# Properties predicted by machine learning for real and hypothetical materials

Formula, Theory, Remark, Result
"β-(AlₓGa₁₋ₓ)₂O₃ (x = 0.75)/β-(AlₓGa₁₋ₓ)₂O₃ (x = 0.375), pseudomorphic on β-AlGaO₃(010)", an ML model of a dielectric-dependent hybrid + spin-orbit coupling, this method failed a lab check, conduction band offset Ec(β-Al₀.₇₅Ga₁.₂₅O₃) − Ec(β-Al₁.₅Ga₀.₅O₃) -0.74 eV
"KₓNa₁₋ₓNbO₃ (x = 0.5)/SrₓPb₁₋ₓSnO₃ (x = 0.5), pseudomorphic on La₀.₅Y₀.₅ScO₃(001)", an ML model of a dielectric-dependent hybrid + spin-orbit coupling, this method failed a lab check, conduction band offset Ec(Sr₀.₅Pb₀.₅SnO₃) − Ec(K₀.₅Na₀.₅NbO₃) 0.81 eV
"β-Al₁.₂₅In₀.₅Ga₀.₂₅O₃/β-(AlₓGa₁₋ₓ)₂O₃ (x = 0.375), pseudomorphic on β-Ga₂O₃(001)", an ML model of a dielectric-dependent hybrid + spin-orbit coupling, this method failed a lab check, conduction band offset Ec(β-Al₀.₇₅Ga₁.₂₅O₃) − Ec(β-Al₁.₂₅In₀.₅Ga₀.₂₅O₃) 0.18 eV
"β-AlₓIn₁₋ₓGaO₃ (x = 0.75)/β-AlGaO₃, pseudomorphic on β-Al₀.₂₅Ga₁.₇₅O₃(010)", an ML model of a dielectric-dependent hybrid + spin-orbit coupling, this method failed a lab check, conduction band offset Ec(β-AlGaO₃) − Ec(β-Al₀.₇₅In₀.₂₅GaO₃) 0.60 eV
"CaZrₓHf₁₋ₓO₃ (x = 0.5)/BaₓSr₁₋ₓTiO₃ (x = 0.5), pseudomorphic on YScO₃(001)", an ML model of a dielectric-dependent hybrid + spin-orbit coupling, this method failed a lab check, conduction band offset Ec(Ba₀.₅Sr₀.₅TiO₃) − Ec(CaZr₀.₅Hf₀.₅O₃) -2.35 eV
"β-AlₓIn₁₋ₓGaO₃ (x = 0.75)/β-(AlₓGa₁₋ₓ)₂O₃ (x = 0.625), pseudomorphic on β-Ga₂O₃(001)", an ML model of a dielectric-dependent hybrid + spin-orbit coupling, this method failed a lab check, conduction band offset Ec(β-Al₁.₂₅Ga₀.₇₅O₃) − Ec(β-Al₀.₇₅In₀.₂₅GaO₃) 0.65 eV
"NaSbO₃/KTaO₃, pseudomorphic on KTaO₃(001)", an ML model of a dielectric-dependent hybrid + spin-orbit coupling, this method failed a lab check, conduction band offset Ec(KTaO₃) − Ec(NaSbO₃) 1.33 eV
"NaSbO₃/KTaO₃, pseudomorphic on PbTiO₃(001)", an ML model of a dielectric-dependent hybrid + spin-orbit coupling, this method failed a lab check, conduction band offset Ec(KTaO₃) − Ec(NaSbO₃) 1.13 eV